1. junction between InGaSb (In content 50%) and In0.4375Al0.5625As0.875Sb0.125 grown on GaAs(001): ML-HSE06 + spin-orbit coupling (remark: this method failed a lab check) electron barrier from the first layer into the second 0.2 eV